ML-r2SCAN with HSE06's shift predicts that non-crystalline SiO2-BaO-B2O3-La2O3 (31.6 mol% BaO, 8.5 mol% B2O3 and 4.5 mol% La2O3, balance SiO2) (remark: a learned potential made the glass; this method failed a lab check) has a predicted Tauc gap of 6.36 eV. ML-r2SCAN with HSE06's shift gives non-crystalline As4S24Se72 (remark: a learned potential made the glass; this method failed a lab check) a predicted Tauc gap of 1.62 eV. ML-r2SCAN with HSE06's shift gives amorphous Si71Zr29 oxynitride with 35% N (remark: a learned potential made the glass; this method failed a lab check) a predicted Tauc gap of 3.94 eV. ML-r2SCAN with HSE06's shift gives non-crystalline Ta0.79Zr0.21O2.395 (remark: a learned potential made the glass; this method failed a lab check) a predicted Tauc gap of 4.70 eV.